# ML estimates for possibly hypothetical materials

Task: estimate the ML model of a dielectric-dependent hybrid + SOC result for PbZr0.25Ti0.75O3/La0.5Y0.5ScO3 on NdGaO3(001) (remark: this method failed a lab check).
Answer: conduction-band edge of La0.5Y0.5ScO3 above that of PbZr0.25Ti0.75O3 2.94 eV